Surrogate-model predictions

surrogate HSE06 hybrid DFT gives the N_i–Cu_i pair in monoclinic zirconia a pair binding energy (positive means attraction) for (Cu_i-N_i)^{-} formed from Cu_i^{+} + N_i^{2-} of 1 eV.

surrogate HSE06 hybrid DFT predicts that Li on Hf's site next to Zn on Hf's site in HfZrO4 (space group Pc) (an ordered alloy) has a pair binding energy (positive means attraction) for (Li_Hf-Zn_Hf)^{5-} formed from Li_Hf^{3-} + Zn_Hf^{2-} of -0.64 eV.

ML-HSE06 hybrid DFT predicts that the Ti_Hf–P_O pair in hafnium oxide (HfO2) (space group No. 29) (remark: shallow levels aren't counted) has an ε(2−/−) − Ev of 4.28 eV.

ML-predicted HSE06 hybrid DFT predicts that the N_B–Ga_N pair in hexagonal boron nitride (remark: shallow levels aren't counted) has an acceptor ionization energy (−/0) of 4.03 eV.

ML-estimated HSE06 hybrid DFT gives Co migration by the interstitial mechanism in SiC (space group P63mc) (4H, charge +1) a migration barrier of 2.2 eV.

surrogate r2SCAN meta-GGA predicts that migration of the Bi interstitial in diamond-cubic carbon (q = +1) has a migration barrier of 5.6 eV.

ML-estimated HSE06 hybrid DFT gives vacancy-assisted diffusion of substitutional Re on Si sites in diamond-cubic silicon (q = 0) a migration barrier of 1.95 eV.

estimated HSE06 hybrid DFT gives the W_Ga–B_Ga pair in wurtzite gallium nitride (space group No. 186) a pair binding energy (positive means attraction) for neutral defects of 0.27 eV.